# Values estimated by a neural network for known or invented materials (not simulated directly)

Crystal; Symmetry; Theory; Conduction-band spin splitting [meV]
C20H36BrAgSe4; P21; ML-r2SCAN with spin–orbit coupling; 0.3
Li4Cd3Ag2Pb3Br18; P-1; ML-r2SCAN with spin–orbit coupling; 0.0